Estimates, from a fitted model

Columns: ML-estimated highest zone-center phonon frequency [wavenumbers]; ML-estimated enthalpy of formation [eV/atom]; ML-estimated elastic modulus E [GPa]; ML-estimated volume per atom [Å³]; ML-estimated bulk modulus B [GPa]
Sn60N4: 280, -0.01, 51, 27.4, 48.2
DyO2: 783, -3.36, 190, 12.64, 177
C6IrK3Sb6: 1299, 0.19, 35.6, 25.7, 27.1
Na2NdN5Cl2O18: 1528, -0.77, 29.5, 14.21, 25.8
CaHCl0.97Br0.03O: 2424, -2.37, 42.8, 16.02, 35.0
Ti0.7C0.3O2 (P42/mnm): 1519, -2.71, 160, 10.91, 127
Ag3Si2Te6: 407, -0.16, 29.2, 28.6, 27.8
CeY3CuSb2S10: 377, -1.54, 71, 22.5, 60
orthorhombic SrSn0.51Rh0.49O3 (Cmcm, No. 63): 717, -2.26, 145, 12.80, 156
Pd0.95Ba0.05Pb0.94O2: 597, -0.96, 71, 15.06, 79
Al2CoCl8: 495, -1.59, 19.3, 25.5, 13.3
Er3AlC: 390, -0.56, 159, 22.0, 90
As2Cd6EuH10N3O11: 2184, -1.13, 59, 11.94, 57
Ce2(Zn2Si)3: 343, -0.46, 138, 18.51, 85
Cu2NiMoO6: 887, -1.38, 97, 12.27, 88
Li2.43Mn3Ni0.57O8: 663, -2.01, 152, 9.56, 128
MgN2 (I4/mmm): 1746, -0.30, 106, 11.20, 86
Nd2Li0.7K0.3O4: 619, -3.27, 129, 14.17, 104
Mg0.06Tl0.94: 129, 0.01, 18.1, 28.3, 32.8
Na2PdSi2: 520, -0.30, 56, 21.1, 41.2
La4Co4P: 322, -0.46, 54, 22.0, 58
monoclinic Ca2Mg(YO3)2 (C2/m, No. 12): 655, -3.53, 187, 13.18, 125
monoclinic SbPd3O5F (P2_1/c, No. 14): 723, -1.09, 126, 12.09, 161
orthorhombic Sr2GeO4 (Pnma, No. 62): 788, -2.87, 105, 15.41, 83